Machine-learning estimates, not calculations

Within ML-predicted r2SCAN+rVV10, cubic BP(100) covered by NaCl-type HgPo(100) (remark: this method failed a lab check: work of separation) is found to have a work of separation of 1.94 J m⁻².
tetragonal TiAl(001) covered by cubic Co2MnGa(100) was studied in ML-predicted r2SCAN+rVV10, where its work of separation equals 6.05 J m⁻².
I4/mcm Ta2Ni(110) on I4/mcm TlInTe2(100) was studied in ML-predicted r2SCAN+rVV10 (remark: this method failed a lab check: work of separation), where its work of separation equals 2.14 J m⁻².
Within ML-predicted r2SCAN+rVV10, Pmn21 WTe2(001) on Cmcm CaTi2O4(010) is found to have a work of separation of 0.78 J m⁻².
Within ML-predicted r2SCAN+rVV10, monoclinic Y2Si2O7(110) covered by cubic CaS(100) is found to have a work of separation of 0.82 J m⁻².
tetragonal K2PdCl4(001) covered by CrB-type TaB(010) was studied in ML-predicted r2SCAN+rVV10 (remark: this method failed a lab check: work of separation), where its work of separation equals 0.43 J m⁻².
Within ML-predicted r2SCAN+rVV10, CsCl-type PrMg(111) covered by CsCl-type TiRe(111) is found to have a work of separation of 3.56 J m⁻².
Within ML-predicted r2SCAN+rVV10, rhombohedral RbLuS2(0001) covered by cubic LaZn(111) (remark: this method failed a lab check: work of separation) is found to have a work of separation of 0.22 J m⁻².
orthorhombic Ca3SiO(100) covered by hexagonal CuS(0001) was studied in ML-predicted r2SCAN+rVV10 (remark: this method failed a lab check: work of separation), where its work of separation equals 1.97 J m⁻².
Within ML-predicted r2SCAN+rVV10, face-centered cubic Pt(111) covered by orthorhombic TiGe2(111) is found to have a work of separation of 3.44 J m⁻².
Within ML-predicted r2SCAN+rVV10, β-Co(111) covered by face-centered cubic Rh(110) is found to have a work of separation of 4.4 J m⁻².
L12 VRh3(100) covered by B2 HoHg(110) was studied in ML-predicted r2SCAN+rVV10, where its work of separation equals 3.66 J m⁻².
Within ML-predicted r2SCAN+rVV10, monoclinic Lu2WO6(001) covered by cubic LaNi2(110) (remark: this method failed a lab check: work of separation) is found to have a work of separation of 2.36 J m⁻².
Within ML-predicted r2SCAN+rVV10, TiO2(112) (I41/amd) covered by fluorite-type PtIn2(111) (remark: this method failed a lab check: work of separation) is found to have a work of separation of 0.62 J m⁻².
I4/mmm Pt2Si(101) on P42/mnm RuO2(100) was studied in ML-predicted r2SCAN+rVV10, where its work of separation equals 1.46 J m⁻².
face-centered cubic Rh(100) covered by cubic Laves phase NdMg2(111) was studied in ML-predicted r2SCAN+rVV10, where its work of separation equals 4.21 J m⁻².
Within ML-predicted r2SCAN+rVV10, NiAl(110) on MoN-ended MoN(11−20) (δ-MoN structure) (remark: this method has passed no lab check, and failed one on pairs that react) is found to have a work of separation of 2.8 J m⁻².
MgCu2-type ZrW2(110) covered by cubic ScPt(110) was studied in ML-predicted r2SCAN+rVV10, where its work of separation equals 3.59 J m⁻².
Within ML-predicted r2SCAN+rVV10, Pm-3m HfRu(110) on P-3m1 CaMg2Bi2(0001) (remark: this method failed a lab check: work of separation) is found to have a work of separation of 1.79 J m⁻².
Within ML-predicted r2SCAN+rVV10, orthorhombic BaZnF4(010) covered by hexagonal Zr(0001) (remark: this method failed a lab check: work of separation) is found to have a work of separation of 0.96 J m⁻².
Within ML-predicted r2SCAN+rVV10, I4/mcm CuAl2(101) on Pmc21 AlInN2(100) [wurtzite (11-20)] (remark: this method failed a lab check: work of separation) is found to have a work of separation of 2.28 J m⁻².
Na(110) on CaSnO3(001) (orthorhombic perovskite type) was studied in ML-predicted r2SCAN+rVV10 (remark: this method failed a lab check: a work of adhesion's change between two substrates), where its work of separation equals 1.33 J m⁻².
Within ML-predicted r2SCAN+rVV10, tetragonal CoSn2(101) covered by body-centered cubic W(110) is found to have a work of separation of 3.4 J m⁻².
F-43m ZnS(100) on P-3m1 CaI2(0001) was studied in ML-predicted r2SCAN+rVV10, where its work of separation equals 0.22 J m⁻².
Within ML-predicted r2SCAN+rVV10, I-42m Cu2CdSnS4(001) on F-43m GaP(100) is found to have a work of separation of 1.17 J m⁻².
spinel ZnCr2O4(110) covered by orthorhombic Sr2Nb2O7(010) was studied in ML-predicted r2SCAN+rVV10, where its work of separation equals 1.19 J m⁻².
Pmmn Cu3Ge(100) on P-1 Ca2V2O7(001) was studied in ML-predicted r2SCAN+rVV10 (remark: this method failed a lab check: work of separation), where its work of separation equals 0.62 J m⁻².
rhombohedral Y2C(0001) covered by cubic HoTl(111) was studied in ML-predicted r2SCAN+rVV10, where its work of separation equals 1.93 J m⁻².
R-3m KYS2(0001) on I4/mmm Sr4P2O(110) was studied in ML-predicted r2SCAN+rVV10, where its work of separation equals 0.82 J m⁻².
Within ML-predicted r2SCAN+rVV10, rhombohedral Bi2GeTe4(0001) covered by hexagonal AuSn(10-10) (remark: this method failed a lab check: work of separation) is found to have a work of separation of 0.44 J m⁻².
Within ML-predicted r2SCAN+rVV10, cubic ThO2(111) covered by face-centered cubic Pd(100) (remark: this method failed a lab check: work of separation) is found to have a work of separation of 1.39 J m⁻².
Within ML-predicted r2SCAN+rVV10, zinc-blende BN(111)B covered by cubic LaPd3(111) (remark: this method failed a lab check: work of separation) is found to have a work of separation of 2.86 J m⁻².